Estimates, from a fitted model

Columns: ML-estimated stiffness coefficient C44 [GPa]; ML-estimated highest phonon frequency [meV]; ML-estimated enthalpy of formation ΔH_f [eV/atom]
Gd₂ScTaO₇ (gadolinium scandium tantalum oxide) (Fd-3m) 93 106 -3.7
Mg0.34Fe0.66O 77 60.1 -2.0
Sn₀.₉Ge₀.₁O 29.1 76.3 -1.4
Co₂Fe₄O₁₄Ru₃ 64 84.8 -1.4
Rb₀.₀₅Cs₀.₉₅O₁.₈₇ (rubidium cesium oxide) 2.33 140 -1.0
Mn2Te (I4/mcm) 27.8 29.7 -0.22
YCu₆.₁Ga₅.₉ intermetallic 56 35.5 -0.28
CsKVReO₇ 13.3 134 -2.2
LiBrO3 18.0 102 -0.74
BaTlF₃ (barium thallium fluoride) 12.2 41.9 -3.1
Sn₄.₀₀₈P₂.₁₉As₀.₇₃ 37.6 30.0 -0.13
Ba₀.₇₂Fe₂.₂₈O₄ (barium iron oxide) (Fd-3m) 51 96.0 -2.0
DyTiV intermetallic 25.4 31.0 0.01
Pt₀.₆Cr₀.₄ intermetallic 143 28.7 -0.24
Na₂STeO₆ (P2₁3) 20.5 140 -1.7
ErAl2B2C 86 123 -0.47
KRbPb2Br6 7.7 19.3 -1.4
germanium carbide 178 95.7 0.12
Al₃Sr intermetallic 38.2 41.8 -0.26
Cs₃CoF₅ (cesium cobalt fluoride) 9.9 51.2 -2.7
Be₀.₄Al₀.₆ intermetallic (P6₃/mmc) 56 58.7 -0.02
Ba₂O (barium oxide) 2.34 28.7 -1.9
Rb₂Cd₃SiF₁₂ 15.7 77.9 -2.9
CaSeS₃ 18.0 54.7 -1.0